Machine-learning estimates, not calculations

surrogate r2SCAN+rVV10 run on rhombohedral Ti5Al2C3 (0001) on cubic ZnS (110) (remark: this method failed a lab check: work of separation) finished: work of separation = 2.95 J/m²
surrogate r2SCAN+rVV10 run on tetragonal Ta2Ni (110) on hexagonal Na3As (10-10) (remark: this method failed a lab check: work of separation) finished: work of separation = 1.81 J/m²
surrogate r2SCAN+rVV10 run on Pm-3m Ni3Si(110) on Fm-3m NiSi2(111) finished: work of separation = 4.72 J/m²
surrogate r2SCAN+rVV10 run on P63mc MoN(11-20) on R-3m PtCoO2(0001) finished: work of separation = 5.33 J/m²
surrogate r2SCAN+rVV10 run on I4/mcm Mo5Si3(101) on I4/mcm Pt3Ge(101) finished: work of separation = 3.82 J/m²
surrogate r2SCAN+rVV10 run on cubic CoSi (110) on cubic PtSn2 (110) finished: work of separation = 2.3 J/m²
surrogate r2SCAN+rVV10 run on Zr-terminated 211 MAX-structured Zr2SnC (0001)/Ta (110) interface (remark: this method has passed no lab check, and failed one on pairs that react) finished: work of separation = 4.09 J/m²
surrogate r2SCAN+rVV10 run on P63/mmc Cd(0001) on I4/mcm Nb5Ge3(101) finished: work of separation = 2.18 J/m²
surrogate r2SCAN+rVV10 run on rhombohedral Pt2Te3 (0001) on cubic Co2MnSi (110) finished: work of separation = 1.38 J/m²
surrogate r2SCAN+rVV10 run on Pm-3m Ni3Ge(100) on Pm-3m SrMg(100) finished: work of separation = 2.97 J/m²
surrogate r2SCAN+rVV10 run on cubic SrPd2 (111) on hexagonal Zr3Al3C5 (0001) finished: work of separation = 2.43 J/m²
surrogate r2SCAN+rVV10 run on tetragonal TiSb2 (112) on monoclinic Pt3Si (11-1) finished: work of separation = 2.6 J/m²
surrogate r2SCAN+rVV10 run on Cmcm NiB(111) on Cmcm BaPd(010) finished: work of separation = 1.52 J/m²
surrogate r2SCAN+rVV10 run on tetragonal CuAu (001) on hexagonal V2AlC (0001) finished: work of separation = 4.11 J/m²
surrogate r2SCAN+rVV10 run on hexagonal MoP (10-11) on rhombohedral Y2C (0001) finished: work of separation = 3.15 J/m²
surrogate r2SCAN+rVV10 run on tetragonal Sn (100) on orthorhombic PdSi (101) finished: work of separation = 1.61 J/m²